Estimated by a model fitted to DFT

the γ′-Cu3Al(001)/orthorhombic AlGaN2(100) [wurtzite (11-20)] interface was studied in estimated r2SCAN+rVV10 (remark: this method failed a lab check: work of separation), where its interfacial work of separation equals 1.7 J/m^2.

the orthorhombic BaMgF4(010)/tetragonal CdSnP2(110) interface was studied in estimated r2SCAN+rVV10, where its interfacial work of separation equals 0.57 J/m^2.

Within estimated r2SCAN+rVV10, the orthorhombic InGaN2(100) [wurtzite (11-20)]/post-perovskite CaPtO3(010) interface is found to have an interfacial work of separation of 1.42 J/m^2.

the B2 TiRe(111)/cubic LaNi2(100) interface was studied in estimated r2SCAN+rVV10, where its interfacial work of separation equals 4.03 J/m^2.

the trigonal Te(10-10)/orthorhombic K2Se3(100) interface was studied in estimated r2SCAN+rVV10, where its interfacial work of separation equals 0.32 J/m^2.

Within estimated r2SCAN+rVV10, P63/mmc Hf(0001) on I4/mcm Mo5Si3(101) is found to have an interfacial work of separation of 4.47 J/m^2.

Within estimated r2SCAN+rVV10, the cubic FeRh(110)/cubic LaSb(100) interface is found to have an interfacial work of separation of 1.97 J/m^2.

the MAX-phase Ti2AlN(0001)/hexagonal WN(10-10) interface was studied in estimated r2SCAN+rVV10, where its interfacial work of separation equals 4.86 J/m^2.

Within estimated r2SCAN+rVV10, a Re(0001) coating on Bi2O3(010) (remark: this method failed a lab check: a work of adhesion's change between two substrates) is found to have an interfacial work of separation of 1.31 J/m^2.

the fcc Cu(110)/rhombohedral La2GeI2(0001) interface was studied in estimated r2SCAN+rVV10 (remark: this method failed a lab check: work of separation), where its interfacial work of separation equals 0.55 J/m^2.

the tetragonal SrMoO4(001)/cubic BeSe(100) interface was studied in estimated r2SCAN+rVV10, where its interfacial work of separation equals 1.18 J/m^2.

P-3m1 TiSe2(0001) on Immm V3B4(001) was studied in estimated r2SCAN+rVV10, where its interfacial work of separation equals 2.26 J/m^2.

the tetragonal FePt(001)/rhombohedral Ni3Se2(10-11) interface was studied in estimated r2SCAN+rVV10, where its interfacial work of separation equals 2.74 J/m^2.

the bcc W(110)/hexagonal LaGa2(10-12) interface was studied in estimated r2SCAN+rVV10, where its interfacial work of separation equals 3.19 J/m^2.

Within estimated r2SCAN+rVV10, Im-3m Fe(110) on Pnma Ni3B(010) is found to have an interfacial work of separation of 4.67 J/m^2.

Within estimated r2SCAN+rVV10, the B2 VTc(100)/L12 Ni3Si(100) interface is found to have an interfacial work of separation of 5.16 J/m^2.